Estimates from a network trained on simulations for known or invented materials (not calculations).

We ran ML-r²SCAN+rVV10 on C10H16O5 (P1, no. 1) and found that its hole eff. mass is 9.0 m₀.
When Na4Cu2TiSnO8 (P-1, no. 2) is calculated with ML-r²SCAN+U, the hole eff. mass is 5.1 m₀.
When Hf2N2Se (P-4n2) is calculated with ML-DFT (r2SCAN), the hole eff. mass is 0.63 m₀.
We ran ML-DFT (r2SCAN) on MgNb6O16 (P-1, no. 2) and found that its hole eff. mass is 4.9 m₀.
We ran ML-DFT (r2SCAN) on NiSb2O4 (F222) and found that its hole eff. mass is 2.52 m₀.
We ran ML-r²SCAN+rVV10 on Tl2ZrSeS2 (P21/m, no. 11) and found that its hole eff. mass is 0.44 m₀.
When C12H10Br3Sb3O2 (P-1) is calculated with ML-r²SCAN+rVV10, the hole eff. mass is 3.8 m₀.
We ran ML-DFT (r2SCAN) on La2HfO5 (Pnma, no. 62) and found that its hole eff. mass is 3.7 m₀.
When Mg2RuH4 (Cmcm) is calculated with ML-HSE06 with spin-orbit coupling where it matters, averaged at 300 K, over all directions, the ⟨mh*⟩ (HSE06) is 0.80 m₀.
We ran ML-DFT (r2SCAN) on Mg4Ti3Cd2Se12 (P4122) and found that its hole eff. mass is 1.19 m₀.
We ran ML-r²SCAN+rVV10 on Li2BaCaBi2 (P-3m1, no. 164) and found that its hole eff. mass is 0.237 m₀.
We ran ML-r²SCAN+rVV10 on C18H22I2F2O7 (C2, no. 5) and found that its hole eff. mass is 11.6 m₀.
We ran ML-DFT (r2SCAN) on LaAlS3 (C2/c, no. 15) and found that its hole eff. mass is 1.31 m₀.
When CsRbGa2Cl8 (R-3) is calculated with ML-r²SCAN+rVV10, the hole eff. mass is 12.4 m₀.
When MnHfMoO7 (P-3) is calculated with ML-r²SCAN+U, the hole eff. mass is 8.1 m₀.
We ran ML-DFT (r2SCAN) on LiTcO4 (F-43m, no. 216) and found that its hole eff. mass is 7.1 m₀.
When Ag4TiSe4 (I-42m) is calculated with ML-DFT (r2SCAN), the hole eff. mass is 1.26 m₀.
When Rb2MgHfS4 (P2/m, no. 10) is calculated with ML-r²SCAN+rVV10, the hole eff. mass is 0.94 m₀.
We ran ML-r²SCAN+rVV10 on Cs2AgScCl6 (P1) and found that its hole eff. mass is 2.53 m₀.
We ran ML-r²SCAN+rVV10 on K4Sn5S12 (P-1, no. 2) and found that its hole eff. mass is 3.3 m₀.
When BaBi2S4 (Cmcm, no. 63) is calculated with ML-r²SCAN+rVV10, the hole eff. mass is 0.80 m₀.
We ran ML-r²SCAN+rVV10 on N4BaSb2 (R-3m, no. 166) and found that its hole eff. mass is 1.08 m₀.
When Ba4Sr2TeWO12 (C2, no. 5) is calculated with ML-DFT (r2SCAN), the hole eff. mass is 5.5 m₀.
We ran ML-r²SCAN+rVV10 on C3H5S2O4AsZn (P21/c, no. 14) and found that its hole eff. mass is 5.3 m₀.